Estimated by a model fitted to DFT

CuAu (001) [P4/mmm] on Fe₃O₄ (110) [Fd3̄m]
functional: estimated r2SCAN+rVV10
work of separation: 1.8 J/m²

Ni (001) on A-type sesquioxide-type La₂O₃ (0001)
functional: estimated r2SCAN+rVV10
remark: this method failed a lab check: a work of adhesion's change between two substrates
work of separation: 1.6 J/m²

SnSe (010) [Cmcm] on SiC (110) [F4̄3m]
functional: estimated r2SCAN+rVV10
work of separation: 1.4 J/m²

Ag₃Sn (001) [Pmmn] on Pb (100) [Fm3̄m]
functional: estimated r2SCAN+rVV10
work of separation: 1.1 J/m²

IrO₂ (100) [P4₂/mnm] on Ag₃Sn (021) [Pmmn]
functional: estimated r2SCAN+rVV10
work of separation: 1.9 J/m²

Cr₂O₃ (011̄2) [R3̄c] on ZnGeN₂ (010) [Pna2₁]
functional: estimated r2SCAN+rVV10
work of separation: 3 J/m²

WS₂ (0001) [P6₃/mmc] on MnO₂ (110) [P4₂/mnm]
functional: estimated r2SCAN+rVV10
work of separation: 0.4 J/m²

YRh₂ (111) [Fd3̄m] on TiRu (110) [Pm3̄m]
functional: estimated r2SCAN+rVV10
work of separation: 3.5 J/m²

P6/mmm YCu5(10-10) on Fm-3m Co2FeAl(111)
functional: estimated r2SCAN+rVV10
work of separation: 3.5 J/m²

YPt₃ (110) [Pm3̄m] on Pt₃Si (101̄) [C2/m]
functional: estimated r2SCAN+rVV10
work of separation: 3.8 J/m²

Fd-3m ScNi2(111) on P42/mnm TaO2(100)
functional: estimated r2SCAN+rVV10
work of separation: 2.6 J/m²

Pb (100) [Fm3̄m] on GeO₂ (101̄1) [P3₁21]
functional: estimated r2SCAN+rVV10
remark: this method failed a lab check: work of separation
work of separation: 1.1 J/m²

Fm-3m PbSe(100) on P4/nmm BiOBr(001)
functional: estimated r2SCAN+rVV10
work of separation: 0.3 J/m²

GaF₃ (011̄2) [R3̄c] on HfO₂ (001) [Pbca]
functional: estimated r2SCAN+rVV10
work of separation: 1 J/m²

PtGe₂ (010) [Pnnm] on ZrRh₃ (110) [Pm3̄m]
functional: estimated r2SCAN+rVV10
work of separation: 3.7 J/m²

Fm-3m ScSe(100) on P63/mcm Zr5Al3C(10-10)
functional: estimated r2SCAN+rVV10
work of separation: 1.5 J/m²